Estimated by a model fitted to DFT

Compound & Method & Remark & Result \\
\hline
film of Pb(111) on Zn$_2$SnO$_4$(010) [spinel (110)] & surrogate r²SCAN+rVV10 & this method failed a lab check: work of separation & separation work 1.5 J m-2 \\
film of Ni$_3$C(01$\bar{1}$2) on GdAlO$_3$(110) & surrogate r²SCAN+rVV10 & this method failed a lab check: work of separation & separation work 1.85 J m-2 \\
I4/mcm Ta2Ni(211) on Fm-3m Ir(100) & surrogate r²SCAN+rVV10 & - & separation work 6.92 J m-2 \\
film of LaS(100) on CaCN$_2$(01$\bar{1}$2) & surrogate r²SCAN+rVV10 & this method failed a lab check: work of separation & separation work 0.72 J m-2 \\
film of ZrRh$_3$(100) on LaRhO$_3$(001) & surrogate r²SCAN+rVV10 & this method failed a lab check: work of separation & separation work 3.43 J m-2 \\
film of TiAl$_3$(001) on NaBr(100) & surrogate r²SCAN+rVV10 & this method failed a lab check: work of separation & separation work 0.43 J m-2 \\
film of WC(10$\bar{1}$0) on Ag$_2$SiS$_3$(001) & surrogate r²SCAN+rVV10 & this method failed a lab check: work of separation & separation work 0.9 J m-2 \\
film of HfC(100) on Sr$_3$SiO(010) & surrogate r²SCAN+rVV10 & this method failed a lab check: work of separation & separation work 1.24 J m-2 \\
MnP-type NiGe(210) covered by Ba(110) & surrogate r²SCAN+rVV10 & this method has passed no lab check, and failed one on pairs that react & ideal work of separation (W$_{sep}$) 2.15 J m-2 \\
P6/mmm ScB2(0001) on P63/mmc Ti3AlC2(0001) & surrogate r²SCAN+rVV10 & - & separation work 8.8 J m-2 \\
film of LuVO$_4$(110) on RbBr(100) & surrogate r²SCAN+rVV10 & - & separation work 0.32 J m-2 \\
film of Au(100) on CaB$_2$O$_4$(001) & surrogate r²SCAN+rVV10 & this method failed a lab check: work of separation & separation work 0.53 J m-2 \\